Predictions of a model fitted to DFT for known or invented materials:

ML-r2SCAN+rVV10 with HSE06 band edges gives Mo-site Ho in W2MoSe6 (space group P-6m2, no. 187) (remark: further charges may be stable; 4f levels left out) a (0/−) defect level above the top of the valence band of 0.3 eV.
ML-r2SCAN with HSE06 band edges gives Co on Ge's site in Ru2Ge3 (space group Pbcn) (remark: further charges may be stable) a (0/−) defect level above the top of the valence band of 0.2 eV.
ML-DD-RSH-CAM gives In-site Fe in In2Ti2O7 (space group C2/m, no. 12) (remark: further charges may be stable) a (0/−) defect level above the top of the valence band of 4.0 eV.
ML-DD-RSH-CAM predicts that Te-site I in HgCd2Te2Se (space group Cmc2_1, no. 36) (remark: further charges may be stable) has a (0/−) defect level above the top of the valence band of 1.6 eV.
ML-r2SCAN with HSE06 band edges predicts that a vacancy on the Sb sublattice in ordered GaSb0.125As0.875 (space group F-43m, no. 216) (remark: further charges may be stable) has a (0/−) defect level above the top of the valence band of 0.6 eV.
ML-r2SCAN with HSE06 band edges gives antisite Li on the Bi sublattice in LiBiS2 (space group R-3m, no. 166) (remark: further charges may be stable) a (0/−) defect level above the top of the valence band of 0.1 eV.
ML-HSE06 gives O-site N in La4Zr3O12 (space group P1, no. 1) (remark: further charges may be stable) a (0/−) defect level above the top of the valence band of 2.0 eV.
ML-r2SCAN with HSE06 band edges predicts that Sr on Cs's site in Cs3TaO3(O2) (space group Cm) (remark: further charges may be stable) has a (0/−) defect level above the top of the valence band of 4.8 eV.
ML-r2SCAN+rVV10 with HSE06 band edges predicts that S-site As in PdGeS3 (space group C2/m, no. 12) (remark: further charges may be stable) has a (0/−) defect level above the top of the valence band of 1.2 eV.
ML-HSE06 predicts that antisite N on the Ag sublattice in C5H3Ag2N3O5 (space group P2_1/c, no. 14) (remark: further charges may be stable) has a (0/−) defect level above the top of the valence band of 2.0 eV.
ML-r2SCAN+rVV10 with HSE06 band edges gives Br on Se's site in Mg2Cd2Te3Se (space group C2) (remark: further charges may be stable) a (0/−) defect level above the top of the valence band of 2.3 eV.
ML-HSE06 predicts that S-site Co in Ba2CuInS4 (space group C222, no. 21) (remark: further charges may be stable) has a (0/−) defect level above the top of the valence band of 1.6 eV.